Learned estimates of DFT results for possibly hypothetical materials (not calculations)

When amorphous SiO2/ZrO2-doped TiO2 (12 mol% SiO2 and 6 mol% ZrO2) is calculated with ML-r²SCAN with HSE06's shift (remark: a learned potential made the glass; this method failed a lab check), the predicted Tauc gap is 4.1 eV.
When amorphous In58Co22P20 oxide is calculated with ML-r²SCAN with HSE06's shift (remark: a learned potential made the glass; this method failed a lab check), the predicted Tauc gap is 3.1 eV.
We ran ML-r²SCAN with HSE06's shift on glassy Si0.68Na0.32O1.52 (remark: a learned potential made the glass; this method failed a lab check) and found that its predicted Tauc gap is 6.0 eV.
We ran ML-r²SCAN with HSE06's shift on glassy Si0.68Ca0.32OxNy (N/(N+O) = 0.25) (remark: a learned potential made the glass; this method failed a lab check) and found that its predicted Tauc gap is 5.5 eV.